# Predictions of a model fitted to DFT (not first-principles results)

Formula  Symmetry  Theory  Static electronic birefringence
Bi₁₅TlO₈F₃₂  P1  ML-r2SCAN+rVV10 shifted to the HSE06 gap  0.037
Bi₂Al₃Te₇S  P-1  ML-r2SCAN shifted to the HSE06 gap+SOC  0.57
SnSrSiO₅  C2/c  ML-r2SCAN shifted to the HSE06 gap  0.034
Dy3(ZrO3)4F  P63mc  ML-r2SCAN shifted to the HSE06 gap  0.031
Nb₃NaCl₈  Cmce  ML-r2SCAN shifted to the HSE06 gap  0.109
BLaCo₄O₇  Cc  ML-r2SCAN+U shifted to the HSE06 gap  0.032
C₁₀H₁₅N₃O₂  P2/c  ML-r2SCAN+rVV10 shifted to the HSE06 gap  0.34
HgK₂Cs₂As₂  R-3m  ML-r2SCAN+rVV10 shifted to the HSE06 gap  0.60
BaSn(OH)6  P21/c  ML-r2SCAN shifted to the HSE06 gap  0.0149
HgTlSbBr₆  P312  ML-r2SCAN+rVV10 shifted to the HSE06 gap  0.0215
ZnNa₂KH₅  Immm  ML-r2SCAN shifted to the HSE06 gap  0.035
Pd₂Ni₂Fe₃ZnF₁₉  P4bm  ML-r2SCAN+U shifted to the HSE06 gap  0.033
Se₁₁H₁₇NO₉Zn  P1  ML-r2SCAN+rVV10 shifted to the HSE06 gap  0.224
Ra₂₂H₃₀P₄O₂  P-1  ML-r2SCAN+rVV10 shifted to the HSE06 gap  0.033
AlMgF₅  P2₁2₁2₁  ML-r2SCAN shifted to the HSE06 gap  0.0032
C15H19ClN2OS  P-1  ML-r2SCAN+rVV10 shifted to the HSE06 gap  0.258